Surrogate-model predictions for materials that may not exist (not calculations).

We ran ML-r²SCAN+rVV10 on Te2Se2O3 (C2) and found that its net magnetic moment μ is 0.00 Bohr magnetons per atom.
We ran ML-r2SCAN on ordered Cs0.5Rb0.5NO3 (P1) and found that its estimated band gap volume deformation potential is 0.0 eV.
We ran ML-r2SCAN on AgAuS4 (P2/c) and found that its Poisson coefficient is 0.31.
When Sn6Ru4Y (I-42m) is calculated with ML-r2SCAN, the reflectance (λ = 450 nm) is 48 %.
When Hg3Al10Te12Se6 (Imm2) (temperature: 300 K) is calculated with ML-r2SCAN, the κ_ph is 1.1 W/(m K).
When Co4MgGe6 (I-42m) is calculated with ML-r2SCAN, the reflectance (λ = 633 nm) is 46 %.
We ran ML-r2SCAN on Zr2MnAu (P21/m) and found that its longitudinal sound velocity is 4.2 km s⁻¹.
When Al3SnAg4Ca2 (P-4m2) is calculated with ML-r2SCAN, the imaginary dielectric function ε_2 (interband only) at 2 eV is 11.
We ran ML-r2SCAN on Pd5Cu5FeAl (P4/mmm) and found that its imaginary dielectric function ε_2 (interband only) at 0.5 eV is 61.
When Ag4MgF6 (P4/mnc) (at 300 K) is calculated with ML-r2SCAN, the lattice thermal conductivity of a polycrystal with 100 nm grains is 1.1 W/(m K).
We ran ML-r²SCAN+rVV10 on palladium(001)/bismuth oxychloride (001) (remark: this method failed a lab check) and found that its W_ad (capped at 2γ_metal) is 0.7 J m-2.
When Co3Mg2IrO8 (R3m) is calculated with ML-r²SCAN+U shifted to the HSE06 gap, the real part of the refractive index at 589 nm with the electric field perpendicular to c is 2.6.
We ran ML-r²SCAN+rVV10 on Nd6Si2SbTe3 (C2/m) and found that its minimum principal-axis bare plasma energy ħω_p,min is 2.6 eV.
When Pd3O4 (Pnnm) is calculated with ML-r2SCAN, the atomisation energy per atom is 3.9 eV per atom.
We ran ML-r2SCAN on CaTiAl2Ge4O14 (P4mm) and found that its atomisation energy per atom is 5.6 eV per atom.
We ran ML-r2SCAN on C4HfN4 (P-1) and found that its birefringence Δn is 0.32.
We ran ML-r2SCAN on ordered Ba0.5Ca0.5Hf0.875Zr0.125O3 (Cmcm) and found that its single-crystal elastic constant C66 is 91 GPa.
When SrPtTeO6 (P312) is calculated with ML-HSE06, the sub-bandgap reflectance is 0.10.
We ran ML-HSE06 on AlSr4SbO8 (Cmmm) and found that its index of refraction (n) is 1.8.
When MnPrLa2O7 (Ia-3) is calculated with ML-r2SCAN, the ρ_calc is 6.0 g/cm³.
When BeY5S6 (C2/m) is calculated with ML-r2SCAN, the Poisson coefficient is 0.26.
When La2RhPuP2O2 (P-4m2) is calculated with ML-r2SCAN, the reflectance (λ = 633 nm) is 29 %.
We ran ML-r2SCAN on Zr2GeAs (Pmc21) and found that its absorption cross section per unit volume of a small sphere in water from 400 to 700 nm is 13 μm²/μm³.
When MgSc8Ag4Pt3 (I4/mmm) is calculated with ML-r2SCAN, the wavelength of the reflectance dip is 432 nm.